All results below come from a machine-learned surrogate that estimates what the named method would give; none is a calculation or measurement. Some random noise has been added.

Our ML-estimated r2SCAN estimate of the minimum segregation energy (interface minus semiconductor interior, at the most favourable site) for interstitial Co at the interface of Y5Ge3 on Si(001) (remark: an idealized interface) is about -1.53 eV.
The entry for the defect in silicon made by adding O at an interstitial site to a vacancy decorated with four P on adjacent substitutional sites (remark: all defects neutral) records the ML-estimated HSE06 interstitial trapping energy as -0.1 eV.
The ML-estimated HSE06 value of the pairwise binding energy for a complex of the C_Ge substitutional defect and interstitial Cu at nearest-neighbour separation in SiGe (remark: all defects neutral) is 0.01 eV.
In the case of the nearest-neighbour configuration of Zr substituting for Ge and the H interstitial in SiGe (F-43m) (remark: all defects neutral), the binding energy from ML-estimated HSE06 is about 1.66 eV.
Our ML-estimated r2SCAN estimate of the relaxed interfacial work of separation for the CuZn(110)/Zr-ended 211 MAX-type Zr2SnC(0001) stack with 12.2 Mg atoms per square nanometre between the layers (remark: not checked against measurements) is 2.3 J/m².
Going by ML-estimated HSE06, the pairwise binding energy for the first-neighbour pair formed by one Mn atom in an interstitial position and the Se_Si substitutional defect in SiGe, ordered as zinc blende (the real alloy is random) (remark: all defects neutral) should be about 0.4 eV.
Turning to O substituting for C and the N-on-C substitution in adjacent positions in the diamond lattice (remark: all defects neutral), the ML-estimated HSE06 defect-defect binding energy amounts to 4.90 eV.
